Surrogate-model predictions

PrCd (100) (Pm-3m)/WS2 (0001) (P63/mmc) / ML-predicted r²SCAN+rVV10 (remark: this method failed a lab check: work of separation) / W_sep 1.28 J/m²
Zr (0001)/C (110) (diamond structure) stack / ML-predicted r²SCAN+rVV10 (remark: this method failed its lab check) / W_sep 5.66 J/m²